Estimates from a network trained on simulations:

With ML-r²SCAN, we obtain for amorphous Si0.64P0.36OxNy (N/(N+O) = 0.4) (remark: a learned potential made the glass) a static dielectric constant of 5.7.
Calculations on amorphous Nb0.67Ta0.2Ge0.13O2.435 with ML-r²SCAN (remark: a learned potential made the glass) yield a static dielectric constant of 19.
Calculations on amorphous W0.77Bi0.23O2.655 with ML-r²SCAN (remark: a learned potential made the glass) yield a static dielectric constant of 14.
Calculations on amorphous Al49Si41Hf10 oxide with ML-r²SCAN (remark: a learned potential made the glass) yield a static dielectric constant of 6.9.
Calculations on amorphous Ge27Hf41Se32 with ML-r²SCAN (remark: a learned potential made the glass) yield a static dielectric constant of 19.
With ML-r²SCAN, we obtain for amorphous Zn0.54In0.36Si0.1O1.28 (remark: a learned potential made the glass) a static dielectric constant of 13.
Calculations on amorphous Ge23S48Sb29 with ML-r²SCAN (remark: a learned potential made the glass) yield a static dielectric constant of 19.
With ML-r²SCAN, we obtain for amorphous Si0.37Zr0.35Ba0.28O1.72 (remark: a learned potential made the glass) a static dielectric constant of 12.
Calculations on amorphous As5Ga22Te73 with ML-r²SCAN (remark: a learned potential made the glass) yield a static dielectric constant of 25.
With ML-r²SCAN, we obtain for amorphous Al0.55Pb0.45OxNy (N/(N+O) = 0.62) (remark: a learned potential made the glass) a static dielectric constant of 17.
Calculations on melt-quenched amorphous Y0.64Zr0.28Si0.08Ox with ML-r²SCAN (remark: a learned potential made the glass) yield a static dielectric constant of 19.
With ML-r²SCAN, we obtain for amorphous Ti0.64W0.21Nb0.15O2.285 (remark: a learned potential made the glass) a static dielectric constant of 24.
Calculations on amorphous Ge0.72Al0.14Si0.14O1.93 with ML-r²SCAN (remark: a learned potential made the glass) yield a static dielectric constant of 5.6.
Calculations on amorphous Ta0.62Al0.28Zr0.1O2.17 with ML-r²SCAN (remark: a learned potential made the glass) yield a static dielectric constant of 15.
With ML-r²SCAN, we obtain for amorphous As24Te48Y28 (remark: a learned potential made the glass) a static dielectric constant of 22.
Calculations on amorphous Si0.76P0.16Al0.08O2.04 with ML-r²SCAN (remark: a learned potential made the glass) yield a static dielectric constant of 4.0.